Estimates, from a fitted model

For each compound: ML-estimated thermal conductivity k [W/(m K)]; ML-estimated volume per atom [Å³]; ML-estimated formation energy [eV/atom]
ScAs0.94P0.06, 11.1, 20, -1.48
Al2SrAs2O7, 2.18, 15.4, -2.60
TbCsSiSe4, 0.79, 30, -1.46
Zr0.47Ti0.53CoSb (space group F-43m), 12.2, 17.8, -0.71
CoTiAs, 10.1, 13.6, -0.81
PdZnV2Se7, 1.75, 22, -0.62
Hf3Se4Cl, 2.42, 22, -1.53
Fe0.9412SbRu0.0818, 2.92, 17.6, -0.09
As4Hf3Ni3, 3.33, 15.6, -0.85
Zn1.685In2.21S4.9Se0.1, 2.76, 23, -0.81
CoHfAs, 6.3, 14.9, -0.85
Gd2H5, 7.5, 11.2, -0.65
InEuO3 (space group Pnma), 5.6, 13.2, -2.71
CdSm2O4, 2.77, 15.5, -3.05
BeSiP2, 65, 16.5, -0.50
C4Ge3S9Cl2, 2.11, 24, -0.09